glassy 73.8SiO2-19K2O-7.1MgO (mol%) | ML-r²SCAN+rVV10 (remark: a learned potential made the glass) | density 2.29 g/cm3
a-Fe62B21Cu17 | ML-r²SCAN (remark: a learned potential made the glass) | density 7.52 g/cm3
amorphous Ga68Al22Co10 oxide | ML-r²SCAN+rVV10 (remark: a learned potential made the glass) | density 4.80 g/cm3
glassy Si0.71Ca0.22Y0.07O0.891N0.569 | ML-r²SCAN+rVV10 (remark: a learned potential made the glass) | density 2.99 g/cm3
a-Fe71Nb11Zr18 | ML-r²SCAN (remark: a learned potential made the glass) | density 7.60 g/cm3
glassy 52.7Ga2O3-39.7ZnO-7.6SnO2 (mol%) | ML-r²SCAN+rVV10 (remark: a learned potential made the glass) | density 5.38 g/cm3
glassy P69B10Nb21 | ML-r²SCAN (remark: a learned potential made the glass) | density 4.52 g/cm3
glassy Ga0.85Sr0.08Na0.07O1.249N0.094 | ML-r²SCAN+rVV10 (remark: a learned potential made the glass) | density 4.97 g/cm3
amorphous Co46Fe17Ti17Nb20 | ML-r²SCAN (remark: a learned potential made the glass) | density 7.91 g/cm3
glassy 27.4In2O3-38.2SnO2-29.3HfO2-5.1GeO2 (mol%) | ML-r²SCAN+rVV10 (remark: a learned potential made the glass) | density 7.30 g/cm3
glassy La0.68Y0.32O0.18N0.88 | ML-r²SCAN+rVV10 (remark: a learned potential made the glass) | density 5.82 g/cm3
glassy 42.4Al2O3-40ZrO2-17.6La2O3 (mol%) | ML-r²SCAN+rVV10 (remark: a learned potential made the glass) | density 4.64 g/cm3
amorphous B38Al38Mg24 oxide | ML-r²SCAN+rVV10 (remark: a learned potential made the glass) | density 2.65 g/cm3
amorphous Si63Ge20Fe13In4 oxide | ML-r²SCAN+rVV10 (remark: a learned potential made the glass) | density 2.89 g/cm3
glassy 89SiO2-11SrO (mol%) | ML-r²SCAN+rVV10 (remark: a learned potential made the glass) | density 2.52 g/cm3
amorphous Zn72Te21In7 oxide | ML-r²SCAN+rVV10 (remark: a learned potential made the glass) | density 5.71 g/cm3
glassy 52Ta2O5-48Bi2O3 (mol%) | ML-r²SCAN+rVV10 (remark: a learned potential made the glass) | density 8.32 g/cm3
amorphous Zr77Bi23 oxide | ML-r²SCAN+rVV10 (remark: a learned potential made the glass) | density 6.31 g/cm3
amorphous Hf83Sc12Co5 oxide | ML-r²SCAN+rVV10 (remark: a learned potential made the glass) | density 8.84 g/cm3
glassy 90.6ZrO2-4.2Bi2O3-5.2TiO2 (mol%) | ML-r²SCAN+rVV10 (remark: a learned potential made the glass) | density 5.75 g/cm3
amorphous Cu55N39Ti6 | ML-r²SCAN (remark: a learned potential made the glass) | density 5.67 g/cm3
glassy Si0.97Hf0.02B0.01O0.561N0.956 | ML-r²SCAN+rVV10 (remark: a learned potential made the glass) | density 3.00 g/cm3
glassy 81Al2O3-19Na2O (mol%) | ML-r²SCAN+rVV10 (remark: a learned potential made the glass) | density 2.87 g/cm3
glassy 56GeO2-44HfO2 (mol%) | ML-r²SCAN+rVV10 (remark: a learned potential made the glass) | density 6.26 g/cm3
glassy Zr0.37Si0.32Al0.31O1.165N0.453 | ML-r²SCAN+rVV10 (remark: a learned potential made the glass) | density 3.98 g/cm3
glassy Si0.57Al0.43O1.629N0.104 | ML-r²SCAN+rVV10 (remark: a learned potential made the glass) | density 2.58 g/cm3
glassy As34Se66 | ML-r²SCAN+rVV10 (remark: a learned potential made the glass) | density 4.39 g/cm3
amorphous Hf79Nb16La5 oxide | ML-r²SCAN+rVV10 (remark: a learned potential made the glass) | density 8.47 g/cm3
glassy 42.9Ta2O5-28.6HfO2-28.6SiO2 (mol%) | ML-r²SCAN+rVV10 (remark: a learned potential made the glass) | density 6.76 g/cm3
glassy Sb30Ge15Se55 | ML-r²SCAN+rVV10 (remark: a learned potential made the glass) | density 5.01 g/cm3
glassy 36MgO-34GeO2-17ZnO-13SnO2 (mol%) | ML-r²SCAN+rVV10 (remark: a learned potential made the glass) | density 4.64 g/cm3
amorphous P85Y15 | ML-r²SCAN (remark: a learned potential made the glass) | density 3.72 g/cm3